Estimated by a model fitted to DFT

orthorhombic Pt3Ge2 (100) on top of hexagonal NiSb (10-10) was studied in surrogate r²SCAN+rVV10, where its work of interfacial separation equals 1.98 J m-2.
Within surrogate r²SCAN+rVV10, Im-3m Mo(110) on Pm-3m Ti3AlC(100) is found to have a work of interfacial separation of 4.44 J m-2.
cubic NbN (100) on top of orthorhombic TaB (111) was studied in surrogate r²SCAN+rVV10, where its work of interfacial separation equals 3.38 J m-2.
Within surrogate r²SCAN+rVV10, cubic ErMg (100) on top of hexagonal LaSeF (10-10) (remark: this method failed a lab check: work of separation) is found to have a work of interfacial separation of 1.69 J m-2.
Pb (111) bonded to Mo-terminated A15-type Mo3Si (001) was studied in surrogate r²SCAN+rVV10 (remark: this method has passed no lab check, and failed one on pairs that react), where its work of separation (WoS) equals 2.13 J m-2.
TiSi2 (001) (Cmcm) on top of cubic HoMg (100) was studied in surrogate r²SCAN+rVV10, where its work of interfacial separation equals 2.66 J m-2.
hexagonal LaGa2 (10-11) on top of rhombohedral PtTe (0001) was studied in surrogate r²SCAN+rVV10, where its work of interfacial separation equals 1.14 J m-2.
Within surrogate r²SCAN+rVV10, orthorhombic CaPtO3 (010) on top of orthorhombic Ag3PS4 (010) is found to have a work of interfacial separation of 0.91 J m-2.
Within surrogate r²SCAN+rVV10, orthorhombic Ni2Ge (001) on top of cubic ZrB12 (110) is found to have a work of interfacial separation of 4.33 J m-2.
Within surrogate r²SCAN+rVV10, cubic Nb (111) on top of tetragonal FePt (001) is found to have a work of interfacial separation of 5.03 J m-2.
Within surrogate r²SCAN+rVV10, Ia-3 Ho2O3(100) on I41/a CaWO4(001) is found to have a work of interfacial separation of 1.2 J m-2.
rhombohedral InF3 (10-14) on top of trigonal Mg3Nb6O11 (11-20) was studied in surrogate r²SCAN+rVV10, where its work of interfacial separation equals 2.37 J m-2.
tetragonal MnIr (112) on top of tetragonal Ni3P (110) was studied in surrogate r²SCAN+rVV10, where its work of interfacial separation equals 3.45 J m-2.
P6322 Ni3N(10-11) on I4/mmm Rb2HgO2(001) was studied in surrogate r²SCAN+rVV10 (remark: this method failed a lab check: work of separation), where its work of interfacial separation equals 0.49 J m-2.
Within surrogate r²SCAN+rVV10, cubic ScAl3 (100) on top of hexagonal MnAs (10-10) is found to have a work of interfacial separation of 1.75 J m-2.
Within surrogate r²SCAN+rVV10, hexagonal FeSn (0001) on top of tetragonal MgF2 (100) (remark: this method failed a lab check: work of separation) is found to have a work of interfacial separation of 0.36 J m-2.
Within surrogate r²SCAN+rVV10, CoAl (110) bonded to wolframite-type InTaO4 (010) (remark: this method failed a lab check: a work of adhesion's change between two substrates) is found to have a work of separation (WoS) of 1.81 J m-2.
Within surrogate r²SCAN+rVV10, tetragonal MnPt (001) on top of cubic GaAs (100) (remark: this method failed a lab check: work of separation) is found to have a work of interfacial separation of 2.55 J m-2.
Y (0001) bonded to B-type pentoxide-type Nb2O5 (100) was studied in surrogate r²SCAN+rVV10 (remark: this method failed a lab check: a work of adhesion's change between two substrates), where its work of separation (WoS) equals 3.79 J m-2.
Within surrogate r²SCAN+rVV10, Pm-3m Ti3AlN(111) on Pnma Cr3C(010) is found to have a work of interfacial separation of 5.2 J m-2.
TaN (11-20) (P-6m2) on top of tetragonal NbPd3 (112) was studied in surrogate r²SCAN+rVV10, where its work of interfacial separation equals 4.47 J m-2.
Within surrogate r²SCAN+rVV10, cubic Cu (110) on top of rhombohedral PtCoO2 (0001) is found to have a work of interfacial separation of 4.86 J m-2.
tetragonal Ti5Se4 (110) on top of cubic K2S (111) was studied in surrogate r²SCAN+rVV10 (remark: this method failed a lab check: work of separation), where its work of interfacial separation equals 0.39 J m-2.
tetragonal WSi2 (001) on top of trigonal BaMg2As2 (0001) was studied in surrogate r²SCAN+rVV10 (remark: this method failed a lab check: work of separation), where its work of interfacial separation equals 1.27 J m-2.